Estimated by a model fitted to DFT

ML-predicted HSE06 predicts that the Cd–F complex (Cd$_{\mathrm{Hf}}$–F$_{\mathrm{i}}$) in polar orthorhombic hafnia (space group Pca2$_{1}$) (remark: shallow levels aren't counted) has a (3-/1-) transition level above the valence band of 1.76 eV.